Machine-learning estimates, not calculations

* h-BN (P63/mmc), Si on B's site next to interstitial K: ML-HSE06 binding energy (positive if they attract) (Si_B(+1) + K_i(+1) → Si_B–K_i(+2)) -0.66 eV
* SiC (F-43m), As_Si–V_Si complex [-1], 3C: estimated r2SCAN diffusion barrier 3.85 eV
* polar orthorhombic HfO2, interstitial Ni atom in the first coordination shell of the O_i defect: ML-estimated HSE06 binding energy of the +2 complex 0.4 eV
* tetragonal GeO2, Li on the Ge sublattice paired with an interstitial H atom at nearest-neighbour distance: estimated HSE06 fixed-charge binding energy (q = 0) 1.48 eV
* α-Al2O3, Mo_Al-Sc_Al complex: ML-HSE06 (remark: shallow levels aren't counted) depth of the -1/-2 level below the CBM 0.73 eV
* c-In2O3, complex of a single Fe interstitial and the Sb-on-In substitution at nearest-neighbour separation: ML-predicted HSE06 (remark: shallow levels aren't counted) transition level above valence band (+3/+2) 1.69 eV
* wurtzite ZnO (P63mc), one Sc atom in place of a host Zn atom and a single F interstitial side by side: surrogate HSE06 (remark: shallow levels aren't counted) +1/0 charge-state transition energy above the VBM 0.09 eV
* tetragonal SrTiO3, K on Sr's site next to Mg on Ti's site: ML-predicted HSE06 charge-conserving binding energy for K_Sr(-1) + Mg_Ti(0) → K_Sr–Mg_Ti(-1) 0.07 eV
* β-Ga2O3, nearest-neighbour configuration of K on the Ga sublattice and the Ti-on-Ga substitution: ML-estimated HSE06 neutral-state association energy 2.96 eV
* rock-salt MgO, manganese atom at an interstitial site beside chlorine substituting for oxygen: ML-predicted HSE06 binding energy (positive if they attract) (between neutral defects) 1.13 eV
* beta-Si3N4 (P63/m), Sc atom occupying a Si site beside Hf replacing a Si atom: ML-predicted HSE06 reaction energy gain for Hf_Si(0) + Sc_Si(-1) → Hf_Si–Sc_Si(-1) -0.02 eV
* monoclinic ZrO2 (P21/c), 1NN complex of Cl at an interstitial site with a single In atom replacing Zr: surrogate HSE06 (remark: shallow levels aren't counted) thermodynamic charge transition level (+2/+1) from the valence band 0.6 eV